Surrogate-model predictions

With ML-estimated HSE06 hybrid DFT, we obtain for Hf on Ga's site next to Nb on Ga's site in β-Ga2O3 (C2/m) a binding energy Eb (positive = bound) for Hf(Ga) (q = +1) + Nb(Ga) (q = +1) -> (Hf(Ga)-Nb(Ga)) (q = +2) of -0.28 eV.
With estimated HSE06 hybrid DFT, we obtain for As on N's site next to B on Al's site in wurtzite AlN (P63mc) a binding energy Eb (positive = bound) for As(N) (q = +1) + B(Al) (q = 0) -> (As(N)-B(Al)) (q = +1) of 1.4 eV.
With ML-estimated HSE06 hybrid DFT, we obtain for the complex formed by Na at an interstitial site and Co at an interstitial site in diamond-cubic Ge (Fd3̄m) a binding energy Eb (positive = bound) for Coᵢ (q = +1) + Naᵢ (q = +1) -> (Coᵢ-Naᵢ) (q = +2) of -0.17 eV.
Calculations on Ar hopping between interstitial positions in AlAs (F4̄3m) (zinc-blende, neutral charge state) with ML-estimated HSE06 hybrid DFT yield a migration barrier of 1.15 eV.
With ML-predicted HSE06 hybrid DFT, we obtain for Hf on Ga's site next to a vacancy of N in wurtzite GaN (P63mc) a binding energy Eb (positive = bound) for Hf(Ga) (q = +1) + V(N) (q = -1) -> (Hf(Ga)-V(N)) (q = 0) of 1.16 eV.
Calculations on the complex formed by a P atom occupying a Si lattice site and a Cd atom occupying a Si lattice site in β-Si₃N₄ with ML-estimated HSE06 hybrid DFT (remark: shallow levels aren't counted) yield a charge-state transition level (0/−) referenced to the VBM of 1.13 eV.
With ML-r2SCAN meta-GGA, we obtain for I hopping between interstitial positions in SiO₂ (P3₂21) (α-quartz, 1+ charge state) a migration barrier of 0.5 eV.
With ML-HSE06 hybrid DFT, we obtain for the complex formed by a Na atom occupying a W lattice site and a F atom occupying a S lattice site in 2H-WS₂ (P6₃/mmc) a binding energy Eb (positive = bound) for EF at midgap of 2.58 eV.
With ML-HSE06 hybrid DFT, we obtain for the complex formed by a Zn antisite on the S site and a Nb atom occupying a Zn lattice site in zinc-blende ZnS (remark: shallow levels aren't counted) a charge-state transition level (2+/+) referenced to the VBM of 1.29 eV.
Calculations on the complex formed by Ni at an interstitial site and a Ba atom occupying a Zr lattice site in monoclinic ZrO₂ (P2₁/c) with ML-HSE06 hybrid DFT yield a binding energy Eb (positive = bound) for EF at midgap of 0.88 eV.
With ML-predicted HSE06 hybrid DFT, we obtain for the complex formed by a Ta atom occupying a W lattice site and a Si atom occupying a W lattice site in 2H-WSe₂ a binding energy Eb (positive = bound) for EF at the CBM of -0.89 eV.
Calculations on Ta on Zn's site next to a vacancy of Zn in wurtzite ZnO (P63mc) with estimated HSE06 hybrid DFT (remark: shallow levels aren't counted) yield a charge-state transition level (2+/+) referenced to the VBM of 0.07 eV.
Calculations on the complex formed by an I atom occupying an O lattice site and a B atom occupying a Si lattice site in sinoite (Si₂N₂O) with ML-HSE06 hybrid DFT yield a binding energy Eb (positive = bound) for B(Si) (q = +1) + I(O) (q = +2) -> (B(Si)-I(O)) (q = +3) of 2.42 eV.
With ML-HSE06 hybrid DFT, we obtain for the complex formed by a K atom occupying an In lattice site and a F atom occupying a P lattice site in cubic InP (F4̄3m) (remark: shallow levels aren't counted) a charge-state transition level (+/0) referenced to the VBM of 0.1 eV.
Calculations on the complex formed by Li at an interstitial site and a Sn atom occupying an Al lattice site in α-Al₂O₃ (R3̄c) with ML-HSE06 hybrid DFT yield a binding energy Eb (positive = bound) for EF at the CBM of 1.21 eV.
With ML-predicted HSE06 hybrid DFT, we obtain for the complex formed by a La atom occupying a Zr lattice site and a B atom occupying a Hf lattice site in HfZrO₄ (Pc) (an ordered alloy) (remark: shallow levels aren't counted) a charge-state transition level (2−/4−) under the CBM of 0.09 eV.